Surrogate-model predictions

[ML-predicted HSE06] polar orthorhombic HfO2, extra, interstitial C atom beside Ta at a Hf site: binding energy (attraction positive) for Ta_Hf(+1) + C_i(+2) → Ta_Hf–C_i(+3) = 0.23 eV
[ML-HSE06] 2H-MoS2, W atom occupying a Mo site paired with an extra, interstitial Fe atom: association energy for W_Mo(0) + Fe_i(+2) → W_Mo–Fe_i(+2) = -0.04 eV
[estimated HSE06] aluminum nitride, interstitial H adjacent to interstitial vanadium: Eb (> 0 is attractive) for Fermi energy at the conduction band edge = 0.41 eV
[ML-estimated HSE06] sapphire (Al2O3), P_Al substitution next to substitutional Y on the Al sublattice: binding energy for all-neutral constituents = 0.47 eV
[ML-estimated HSE06] 4H-SiC in P63mc, single B atom replacing Si next to the Sb-on-C substitution (remark: shallow levels aren't counted): thermodynamic +2/+1 level above the valence band = 0.13 eV
[surrogate HSE06] zinc-blende GaP in F-43m, substitutional C on the Ga sublattice next to N substituting for P: charge-conserving binding energy for C_Ga(0) + N_P(0) → C_Ga–N_P(0) = 0.56 eV
[ML-HSE06] zircon, ZrSiO4, Li_Zr-N_i complex: binding energy, neutral complex from neutral partners = 5.84 eV
[estimated HSE06] Hf0.5Zr0.5O2 in hafnia's polar orthorhombic form, with Hf and Zr in alternate (001) planes, complex of Sb replacing a Hf atom and a K interstitial: binding energy with the Fermi level at the host's own trapped hole's level = 0.02 eV
[estimated HSE06] wurtzite ZnO, interstitial Fe atom with an extra Cr atom between lattice sites as its nearest neighbour: pair binding energy at total charge +2 = 0.09 eV
[estimated HSE06] zinc-blende ZnSe, titanium substituting for zinc next to a hydrogen interstitial: Fermi-level-dependent binding energy at the conduction band's bottom = 0.1 eV
[estimated HSE06] β-Ga2O3, F_O-Mo_Ga pair (remark: shallow levels aren't counted): +3/+2 ionization level above the VBM = 1.62 eV
[ML-estimated HSE06] hexagonal GaN, Hf replacing a Ga atom paired with a Cr_i interstitial: complex binding energy for total charge +1 = 0.43 eV
[surrogate HSE06] bixbyite In2O3, B_In substitutional defect adjacent to F occupying one O site: charge-neutral pair binding energy = 0.62 eV
[ML-HSE06] fluorite CaF2, interstitially diffusing As carrying total charge +5: energy barrier for diffusion (excluding formation) = 2.7 eV
[ML-estimated r2SCAN] GeO2 in P42/mnm, -3 state of Mn(Ge) diffusing via V(Ge), rutile: migration barrier = 2.98 eV
[ML-HSE06] Si in Fd-3m, interstitial Lu atom in the +3 charge state, diamond-cubic: migration barrier = 1.42 eV
[ML-r2SCAN] anatase TiO2, Ta in interstitial configuration [+3]: energy barrier for diffusion (excluding formation) = 1.71 eV
[estimated HSE06] B1 MgO, Y on Mg's site next to Zn on Mg's site: charge-neutral pair binding energy = 0.8 eV
[ML-predicted HSE06] α-quartz SiO2 in P3221, Ba in place of one Si atom next to interstitial Cu (remark: shallow levels aren't counted): energy of the -1/-3 transition above the valence band top = 7.44 eV
[surrogate HSE06] zinc-blende GaAs in F-43m, nearest-neighbor pair of substitutional Ti on the Ga sublattice and substitutional Ga on the As sublattice: pair binding energy at total charge +1 = 0.5 eV
[estimated r2SCAN] garnet Y3Al5O12, C(O) diffusing via V(O) carrying total charge 0: migration barrier = 1.85 eV
[ML-predicted HSE06] hexagonal La2O3, nearest-neighbor pair of silicon at a lanthanum site and gallium on the lanthanum site (remark: shallow levels aren't counted): transition level for -1/-3 relative to the VBM = 4.76 eV
[ML-estimated HSE06] germanium, Bi on Ge's site next to a vacancy of Ge: binding energy associated with Bi_Ge(+1) + v_Ge(-2) → Bi_Ge–v_Ge(-1) = 1.48 eV
[ML-r2SCAN] CdTe, mobile interstitial He with charge 0, zinc-blende: migration energy = 0.55 eV